# Neural-network predictions for materials that may not exist (not calculations)

ML-r²SCAN run on triclinic Cu6ZnSn (P-1), (30-2) facet finished: surface energy per unit area = 1.15 J/m2
ML-PBEsol run on tetragonal LaCoAl3 (I4mm) finished: estimated band gap = 0.00 eV
ML-r2SCAN+rVV10 run on monolayer ZrS2 on Ni(111) finished: work of adhesion W_adh for rigid separation = 1.60 J/m2
ML-r²SCAN run on In2LiNa5Se6 (P21/c) finished: K_0 = 24.2 GPa
ML-r2SCAN with HSE06 band edges run on gallium nitride (000-1)–yttrium monoselenide interface (remark: this method failed a lab check) finished: E_c − E_F at the interface = 0.27 eV
ML-r²SCAN run on a-SiO2/a-HfO2 interface with V–Mg oxide interlayer (cation ratio 75:25) (remark: a learned potential made the glass; this method failed a lab check; the HfO2 is largely crystalline) finished: V_t shift = -0.198 V
ML-HSE06 with spin–orbit coupling run on In0.25Ga0.75As0.3125Sb0.6875/Hg0.6875Cd0.3125S heterojunction on a (110) GaAs substrate (remark: this method failed a lab check) finished: valence band offset E_v(In0.25Ga0.75As0.3125Sb0.6875) − E_v(Hg0.6875Cd0.3125S) = 1.42 eV
ML-r2SCAN with HSE06 band edges run on c-BN (001)–Pt7Cu interface (remark: this method failed a lab check) finished: E_c − E_F at the interface = 3.48 eV